A fitted model's guesses for real and hypothetical materials

1. interface between HfZn2 and BeTe(110): ML-r2SCAN interfacial energy γ 0.64 J/m²
2. PdCu on ZnS(110): ML-r2SCAN interfacial energy γ 0.97 J/m²
3. interface between Er and ZnO(000-1): ML-r2SCAN interfacial energy γ -7.10 J/m²
4. interface between Hf3Ge2 and AlGaN2(0001): ML-r2SCAN interfacial energy γ 0.41 J/m²